PtNiGa$_{2}$ (space group Cmcm)
functional: ML-r2SCAN
imaginary part of the interband dielectric function at 1 eV: 25.0

Zr$_{2}$U$_{2}$Ti$_{4}$InC$_{6}$ (space group I4/mmm)
functional: ML-r2SCAN
imaginary part of the interband dielectric function at 1 eV: 30.1

V$_{2}$Cu$_{5}$Ir$_{2}$Pd$_{5}$ (space group P4/mmm)
functional: ML-r2SCAN
imaginary part of the interband dielectric function at 1 eV: 62

Ca$_{2}$NiZr$_{3}$Ga$_{4}$ (space group P$\bar{4}$m2)
functional: ML-r2SCAN
imaginary part of the interband dielectric function at 1 eV: 32.8

Ca$_{4}$Cu$_{3}$Ga (space group Pmc2$_{1}$)
functional: ML-r2SCAN
imaginary part of the interband dielectric function at 1 eV: 30.5

Y$_{21}$Ni$_{4}$Ag$_{20}$O$_{3}$ (space group P$\bar{6}$m2)
functional: ML-r2SCAN
imaginary part of the interband dielectric function at 1 eV: 33.0

Sr$_{6}$MgAg$_{5}$ (space group Cmmm)
functional: ML-r2SCAN
imaginary part of the interband dielectric function at 1 eV: 5.7

Ta12WIn3 (space group Pmmm)
functional: ML-r2SCAN
imaginary part of the interband dielectric function at 1 eV: 45.0

Re$_{6}$ZnAl$_{2}$ (space group I4/mmm)
functional: ML-r2SCAN
imaginary part of the interband dielectric function at 1 eV: 18.0

Ti$_{2}$Pt$_{9}$Al (space group P4/mmm)
functional: ML-r2SCAN
imaginary part of the interband dielectric function at 1 eV: 33.5

ThGa$_{2}$ (space group I4$_{1}$/amd)
functional: ML-r2SCAN
imaginary part of the interband dielectric function at 1 eV: 36.3

CaYAgAl (space group F-43m)
functional: ML-r2SCAN
imaginary part of the interband dielectric function at 1 eV: 16.2

Ca$_{2}$Rh$_{4}$AlSb$_{3}$ (space group Pmmm)
functional: ML-r2SCAN
imaginary part of the interband dielectric function at 1 eV: 31.5

MgLaAuGe (space group F-43m)
functional: ML-r2SCAN
imaginary part of the interband dielectric function at 1 eV: 42.2

Zr$_{7}$Sc$_{10}$TaGa$_{2}$ (space group P4/mmm)
functional: ML-r2SCAN
imaginary part of the interband dielectric function at 1 eV: 43.2

Ni$_{3}$Ga$_{2}$ (space group P6$_{3}$/mmc)
functional: ML-r2SCAN
imaginary part of the interband dielectric function at 1 eV: 52.3

Ti$_{4}$Au$_{2}$N (space group I4/mmm)
functional: ML-r2SCAN
imaginary part of the interband dielectric function at 1 eV: 33.2

Pt$_{4}$O (space group I4/mcm)
functional: ML-r²SCAN+rVV10
imaginary part of the interband dielectric function at 1 eV: 46.2

MgFeSb (space group F$\bar{4}$3m)
functional: ML-r2SCAN
imaginary part of the interband dielectric function at 1 eV: 15.9

Pt$_{5}$In$_{4}$Sn (space group I4/m)
functional: ML-r2SCAN
imaginary part of the interband dielectric function at 1 eV: 20.7

SrPtIn$_{2}$Al (space group R3m)
functional: ML-r2SCAN
imaginary part of the interband dielectric function at 1 eV: 24.4

Fe$_{2}$V$_{3}$Al (space group R$\bar{3}$m)
functional: ML-r2SCAN
imaginary part of the interband dielectric function at 1 eV: 43.2

YZrCu (space group Cmcm)
functional: ML-r2SCAN
imaginary part of the interband dielectric function at 1 eV: 36.0

Au$_{3}$Ga$_{2}$Ge (space group Cmc2$_{1}$)
functional: ML-r2SCAN
imaginary part of the interband dielectric function at 1 eV: 64

Y$_{2}$InAuFe$_{4}$ (space group Amm2)
functional: ML-r2SCAN
imaginary part of the interband dielectric function at 1 eV: 37.1

FeCo$_{4}$Si$_{4}$NiAg (space group P4mm)
functional: ML-r2SCAN
imaginary part of the interband dielectric function at 1 eV: 30.2

Hf$_{16}$Fe$_{12}$PdRh$_{3}$ (space group P2/m)
functional: ML-r2SCAN
imaginary part of the interband dielectric function at 1 eV: 32.0

Y$_{2}$Ir$_{9}$Al$_{16}$ (space group Immm)
functional: ML-r2SCAN
imaginary part of the interband dielectric function at 1 eV: 28.1

Ba₂MnH₆ (space group P4mm)
functional: ML-r2SCAN
imaginary part of the interband dielectric function at 1 eV: 0.384

BaAgPd$_{4}$ (space group Cmcm)
functional: ML-r2SCAN
imaginary part of the interband dielectric function at 1 eV: 26.3

Fe9Ti7 (space group Pm-3m)
functional: ML-r2SCAN
imaginary part of the interband dielectric function at 1 eV: 23.0

Mg3Mn3Al2FeGe6 (space group Fmmm)
functional: ML-r2SCAN
imaginary part of the interband dielectric function at 1 eV: 30.2